Er2Ag2Sb (space group P4/mbm, tetragonal)
functional: ML-DFT (r2SCAN)
absorptive part ε_2 of the interband dielectric function averaged from 800 to 2500 nm: 28.8

SrAgAuMg (space group R3m, rhombohedral)
functional: ML-DFT (r2SCAN)
absorptive part ε_2 of the interband dielectric function averaged from 800 to 2500 nm: 24.3

Cu7Mg (space group Fm-3m, cubic)
functional: ML-DFT (r2SCAN)
absorptive part ε_2 of the interband dielectric function averaged from 800 to 2500 nm: 9.3

Pr3Ti12Ni14Bi3 (space group C2, monoclinic)
functional: ML-DFT (r2SCAN)
absorptive part ε_2 of the interband dielectric function averaged from 800 to 2500 nm: 39.8

Au2Pd (space group P-3m1)
functional: ML-DFT (r2SCAN)
absorptive part ε_2 of the interband dielectric function averaged from 800 to 2500 nm: 24.6

Pt8Se3OTe3 (space group R-3m, rhombohedral)
functional: ML-DFT (r2SCAN)
absorptive part ε_2 of the interband dielectric function averaged from 800 to 2500 nm: 36.5

La12Zn3In12Co2Au10 (space group P-4m2, tetragonal)
functional: ML-DFT (r2SCAN)
absorptive part ε_2 of the interband dielectric function averaged from 800 to 2500 nm: 40.2

LaCu2Ge2 (space group P4/nmm, tetragonal)
functional: ML-DFT (r2SCAN)
absorptive part ε_2 of the interband dielectric function averaged from 800 to 2500 nm: 26.6